# Approximate values from a learned model for possibly hypothetical materials (not calculations)

According to ML-r2SCAN+rVV10 with HSE06 band edges, the Tl(10-10)/monolayer BiOBr junction (remark: this method failed a lab check) has an E_c − E_F at the interface of -0.48 eV. At the ML-r2SCAN+rVV10 with HSE06 band edges level, the CoSi2(111)/monolayer GaTe junction (remark: this method failed a lab check) shows an E_c − E_F at the interface of 1.27 eV. At the ML-r2SCAN+rVV10 with HSE06 band edges level, the ZrSiTe/monolayer PbI2 junction (remark: this method failed a lab check) shows an E_c − E_F at the interface of 0.71 eV. At the ML-r2SCAN+rVV10 with HSE06 band edges level, the Pd(111)/monolayer GaTe junction (remark: this method failed a lab check) shows an E_c − E_F at the interface of 0.97 eV. According to ML-r2SCAN+rVV10 with HSE06 band edges, the Ti3C2Cl2/monolayer h-BN junction (remark: this method failed a lab check) has an E_c − E_F at the interface of 3.57 eV. According to ML-r2SCAN+rVV10 with HSE06 band edges, the Tl(10-10)/monolayer Bi2Te3 junction (remark: this method failed a lab check) has an E_c − E_F at the interface of -0.81 eV. At the ML-r2SCAN+rVV10 with HSE06 band edges level, monolayer HfSe2 on TaN(110) (remark: this method failed a lab check) shows an E_c − E_F at the interface of 0.14 eV. According to ML-r2SCAN+rVV10 with HSE06 band edges, monolayer InSe on Ag(111) (remark: this method failed a lab check) has an E_c − E_F at the interface of 0.14 eV. According to ML-r2SCAN+rVV10 with HSE06 band edges, the Ta(110)/monolayer GeS junction (remark: this method failed a lab check) has an E_c − E_F at the interface of 1.22 eV. At the ML-r2SCAN+rVV10 with HSE06 band edges level, the Cu3Au(111)/monolayer GeS junction (remark: this method failed a lab check) shows an E_c − E_F at the interface of 1.06 eV. At the ML-r2SCAN+rVV10 with HSE06 band edges level, monolayer MoSSe (Se side down) on Pb(111) (remark: this method failed a lab check) shows an E_c − E_F at the interface of 0.60 eV. According to ML-r2SCAN+rVV10 with HSE06 band edges, the ZrSiTe/monolayer ZrSe2 junction (remark: this method failed a lab check) has an E_c − E_F at the interface of 0.28 eV. At the ML-r2SCAN+rVV10 with HSE06 band edges level, the NiSi2(111)/monolayer SnSe junction (remark: this method failed a lab check) shows an E_c − E_F at the interface of 0.82 eV. At the ML-r2SCAN+rVV10 with HSE06 band edges level, monolayer GaTe on Os(0001) (remark: this method failed a lab check) shows an E_c − E_F at the interface of 0.74 eV. At the ML-r2SCAN+rVV10 with HSE06 band edges level, the Ti3C2Cl2/monolayer MoS2 junction (remark: this method failed a lab check) shows an E_c − E_F at the interface of 0.47 eV. At the ML-r2SCAN+rVV10 with HSE06 band edges level, the Cu(100)/monolayer MoSi2N4 junction (remark: this method failed a lab check) shows an E_c − E_F at the interface of 0.13 eV. At the ML-r2SCAN+rVV10 with HSE06 band edges level, the graphite/monolayer MoSi2N4 junction (remark: this method failed a lab check) shows an E_c − E_F at the interface of 0.98 eV. At the ML-r2SCAN+rVV10 with HSE06 band edges level, the VTe2/monolayer arsenene junction (remark: this method failed a lab check) shows an E_c − E_F at the interface of 1.19 eV. At the ML-r2SCAN+rVV10 with HSE06 band edges level, the Mo(110)/monolayer ZrS2 junction (remark: this method failed a lab check) shows an E_c − E_F at the interface of 0.55 eV. At the ML-r2SCAN+rVV10 with HSE06 band edges level, monolayer MoSSe (S side down) on Cu3Au(111) (remark: this method failed a lab check) shows an E_c − E_F at the interface of 0.39 eV. At the ML-r2SCAN+rVV10 with HSE06 band edges level, the Ti2CCl2/monolayer SnSe2 junction (remark: this method failed a lab check) shows an E_c − E_F at the interface of 0.20 eV. According to ML-r2SCAN+rVV10 with HSE06 band edges, the IrTe2/monolayer GeSe junction (remark: this method failed a lab check) has an E_c − E_F at the interface of 1.53 eV. At the ML-r2SCAN+rVV10 with HSE06 band edges level, monolayer BiOCl on Zn(10-10) (remark: this method failed a lab check) shows an E_c − E_F at the interface of -0.22 eV. At the ML-r2SCAN+rVV10 with HSE06 band edges level, monolayer MoSi2N4 on Cd(10-10) (remark: this method failed a lab check) shows an E_c − E_F at the interface of 0.32 eV. According to ML-r2SCAN+rVV10 with HSE06 band edges, the Ir(111)/monolayer GaS junction (remark: this method failed a lab check) has an E_c − E_F at the interface of 0.92 eV. According to ML-r2SCAN+rVV10 with HSE06 band edges, the Ti2CCl2/monolayer WSe2 junction (remark: this method failed a lab check) has an E_c − E_F at the interface of 1.25 eV. According to ML-r2SCAN+rVV10 with HSE06 band edges, the Mo(110)/monolayer GaS junction (remark: this method failed a lab check) has an E_c − E_F at the interface of 0.82 eV. According to ML-r2SCAN+rVV10 with HSE06 band edges, monolayer GaSe on PtTe (remark: this method failed a lab check) has an E_c − E_F at the interface of 1.36 eV. At the ML-r2SCAN+rVV10 with HSE06 band edges level, the As(01-12)/monolayer PdSe2 junction (remark: this method failed a lab check) shows an E_c − E_F at the interface of 0.88 eV. At the ML-r2SCAN+rVV10 with HSE06 band edges level, monolayer MoS2 on Cd(0001) (remark: this method failed a lab check) shows an E_c − E_F at the interface of 0.23 eV. At the ML-r2SCAN+rVV10 with HSE06 band edges level, the Au(110)/monolayer ZrS2 junction (remark: this method failed a lab check) shows an E_c − E_F at the interface of 0.33 eV. At the ML-r2SCAN+rVV10 with HSE06 band edges level, monolayer phosphorene on RuO2(110) (remark: this method failed a lab check) shows an E_c − E_F at the interface of 0.35 eV.